Estimated by a model fitted to DFT

osmium(10-10) (P63/mmc)/manganese phosphorus trisulfide (001) (C2/m)
functional: ML-predicted r2SCAN+rVV10
remark: this method failed a lab check: work of separation
work of separation: 1.56 J/m²

antimony telluride (0001) (R-3m)/molybdenum ditelluride (0001) (P63/mmc)
functional: ML-predicted r2SCAN+rVV10
work of separation: 0.27 J/m²

Fm-3m LuS(100) on P63/mmc Ti2GaC(0001)
functional: ML-predicted r2SCAN+rVV10
work of separation: 2.47 J/m²

P63/mmc Pt2Si3(0001) on Fm-3m Li2Te(111)
functional: ML-predicted r2SCAN+rVV10
remark: this method failed a lab check: work of separation
work of separation: 0.87 J/m²

Pm-3m Ti3AlC(111) on Pnma SrZnO2(001)
functional: ML-predicted r2SCAN+rVV10
remark: this method failed a lab check: work of separation
work of separation: 3.11 J/m²

lithium peroxide (10-12) (P63/mmc)/ruthenium ditelluride (110) (Pa-3)
functional: ML-predicted r2SCAN+rVV10
work of separation: 1.07 J/m²

samarium oxysulfide (0001) (P-3m1)/ditellurium pentoxide (001) (P21)
functional: ML-predicted r2SCAN+rVV10
work of separation: 1 J/m²

P4/mmm MnPt(101) on I4/mmm OsAl2(110)
functional: ML-predicted r2SCAN+rVV10
remark: this method failed a lab check: work of separation
work of separation: 3.74 J/m²

holmium(10-10) (P63/mmc)/palladium monosilicide (011) (Pnma)
functional: ML-predicted r2SCAN+rVV10
work of separation: 3.75 J/m²

terbium phosphate (100) (I41/amd)/hafnium oxide (111) (Fm-3m)
functional: ML-predicted r2SCAN+rVV10
work of separation: 1.47 J/m²

ditantalum boride (101) (I4/mcm)/molybdenum diphosphide (111) (Cmc21)
functional: ML-predicted r2SCAN+rVV10
work of separation: 4.07 J/m²

iron(110)/B-ended molybdenum diboride (0001) interface
functional: ML-predicted r2SCAN+rVV10
remark: this method has passed no lab check, and failed one on pairs that react
work of separation: 4.75 J/m²

Y2BiO2(103) (I4/mmm)/beryllium(0001) (P63/mmc)
functional: ML-predicted r2SCAN+rVV10
work of separation: 1.45 J/m²

yttrium sesquicarbide (110) (I-43d)/RbTmS2(10-14) (R-3m)
functional: ML-predicted r2SCAN+rVV10
remark: this method failed a lab check: work of separation
work of separation: 1.4 J/m²

Pnma BaCO3(101) on P21/m ZrS3(001)
functional: ML-predicted r2SCAN+rVV10
work of separation: 0.28 J/m²

BaHfN2(001) (P4/nmm)/strontium hafnate (010) (Pnma)
functional: ML-predicted r2SCAN+rVV10
work of separation: 2.81 J/m²

Ir2Si(001) (Pnma)/diiridium phosphide (100) (Fm-3m)
functional: ML-predicted r2SCAN+rVV10
work of separation: 4.55 J/m²

Im-3m Nb(100) on I41md NbAs(101)
functional: ML-predicted r2SCAN+rVV10
work of separation: 4.09 J/m²

R-3 Ba2BiSbO6(01-12) on P42/mnm GeO2(110)
functional: ML-predicted r2SCAN+rVV10
work of separation: 0.92 J/m²

tin(100) (I41/amd)/ThIr5(11-21) (P6/mmm)
functional: ML-predicted r2SCAN+rVV10
work of separation: 3.12 J/m²

P42/mnm Ti2N(111) on I-42d CdSiAs2(110)
functional: ML-predicted r2SCAN+rVV10
remark: this method failed a lab check: work of separation
work of separation: 2.62 J/m²

Ti5Se4(110) (I4/m)/dinickel silicide (101) (Pnma)
functional: ML-predicted r2SCAN+rVV10
work of separation: 1.88 J/m²

Hf5Ge3(10-10) (P63/mcm)/germanium(100) (Fd-3m)
functional: ML-predicted r2SCAN+rVV10
remark: this method failed a lab check: work of separation
work of separation: 2.57 J/m²

rhodium silicide (100) (P213)/RuGe(100) (P213)
functional: ML-predicted r2SCAN+rVV10
remark: this method failed a lab check: work of separation
work of separation: 4.04 J/m²

arsenic telluride (100) (C2/m)/calcium zirconate (010) (Pnma)
functional: ML-predicted r2SCAN+rVV10
work of separation: 0.33 J/m²

Co2MnSn(111) (Fm-3m)/CuAu3(110) (Pm-3m)
functional: ML-predicted r2SCAN+rVV10
work of separation: 3.24 J/m²

Pnnm PtGe2(110) on Pnma CaZrO3(010)
functional: ML-predicted r2SCAN+rVV10
remark: this method failed a lab check: work of separation
work of separation: 0.86 J/m²

MgPd(110) (Pm-3m)/neodymium scandate (100) (Pnma)
functional: ML-predicted r2SCAN+rVV10
remark: this method failed a lab check: work of separation
work of separation: 1.55 J/m²

I41/amd Mo2N(101) on I4/mcm Ta2Ni(211)
functional: ML-predicted r2SCAN+rVV10
work of separation: 5.76 J/m²

MgAu(110) (Pm-3m)/yttrium dodecaboride (110) (Fm-3m)
functional: ML-predicted r2SCAN+rVV10
work of separation: 2.16 J/m²

P63/mmc Co(0001) on I4/mcm Fe2B(001)
functional: ML-predicted r2SCAN+rVV10
work of separation: 5.01 J/m²

SmRh(110) (Pm-3m)/LiPd(10-10) (P-6m2)
functional: ML-predicted r2SCAN+rVV10
work of separation: 3.02 J/m²